Machine-learning estimates, not calculations

[ML-r2SCAN+rVV10] chalcopyrite magnesium germanium arsenide (001) on pyrite-type platinum diarsenide (100): work of separation = 1.66 J/m²
[ML-r2SCAN+rVV10] hexagonal manganese bismuth (10-10) on cubic strontium zirconate (110) (remark: this method failed a lab check: work of separation): work of separation = 1.36 J/m²
[ML-r2SCAN+rVV10] tetragonal iron platinum (101) on full-Heusler Co2FeSi(110): work of separation = 4.29 J/m²
[ML-r2SCAN+rVV10] I-42d ZnSnAs2(100) on R-3m NaInSe2(10-14): work of separation = 0.65 J/m²
[ML-r2SCAN+rVV10] F-43m ZnTe(100) on Immm Na2PtO2(001): work of separation = 0.65 J/m²
[ML-r2SCAN+rVV10] bcc chromium(100) on rhombohedral KDyS2(0001) (remark: this method failed a lab check: work of separation): work of separation = 0.29 J/m²
[ML-r2SCAN+rVV10] Fd-3m YPt2(100) on P4/nmm WO3(001) (remark: this method failed a lab check: work of separation): work of separation = 2.89 J/m²
[ML-r2SCAN+rVV10] Cu3Au-type HfIr3(100) on face-centered cubic platinum(100): work of separation = 6.79 J/m²
[ML-r2SCAN+rVV10] titanium disilicide (010) (Fddd) on trigonal Ge2As2Te5(0001) (remark: this method failed a lab check: work of separation): work of separation = 0.98 J/m²
[ML-r2SCAN+rVV10] cubic TaIr3(100) on rhombohedral bismuth ferrite (11-20) (remark: this method failed a lab check: work of separation): work of separation = 3.24 J/m²
[ML-r2SCAN+rVV10] Fm-3m Rh(111) on P6/mmm LaGa2(0001): work of separation = 4.05 J/m²
[ML-r2SCAN+rVV10] cubic lanthanum dihydride (111) on cubic rhodium silicide (100): work of separation = 2.33 J/m²
[ML-r2SCAN+rVV10] tetragonal Hf3Ge(110) on cubic MgAu(110): work of separation = 3.12 J/m²
[ML-r2SCAN+rVV10] Pm-3m ScRh3(110) on Fm-3m KF(100) (remark: this method failed a lab check: work of separation): work of separation = 0.82 J/m²
[ML-r2SCAN+rVV10] cubic MgPd(110) on cotunnite-type barium hydride (001) (remark: this method failed a lab check: work of separation): work of separation = 1.05 J/m²
[ML-r2SCAN+rVV10] cubic niobium carbide (100) on cubic beryllium sulfide (100) (remark: this method failed a lab check: work of separation): work of separation = 1.09 J/m²